Surrogate-model predictions

{"formula": "B2 TlCl(100) covered by body-centered cubic Ta(100)", "xc": "estimated r²SCAN+rVV10", "remark": "this method failed a lab check: work of separation", "work of separation [J/m^2]": 1.2}